# Estimates from a network trained on simulations for real and hypothetical materials (not calculations)

Compound & Symmetry & Method & Remark & Result \\
\hline
KCrVS4 & Imma & ML-r2SCAN meta-GGA & without LO-TO splitting & top zone-centre optical mode 383 cm-1 \\
Zn3Zr on amorphous HfSiO4 & - & ML-r2SCAN meta-GGA & a learned potential made the glass; this method failed a lab check & effective work function (EWF) 3.97 eV \\
YB4 & P4/mbm & ML-r2SCAN meta-GGA & - & average linear thermal expansivity at T = 300 K 5.4 ppm/°C \\
a-Al$_{22.6}$Hf$_{10.8}$Si$_{3.7}$O$_{62.9}$ & - & ML-r2SCAN+rVV10 & a learned potential made the glass & formation energy per atom (E$_{form}$) -3.35 eV/atom \\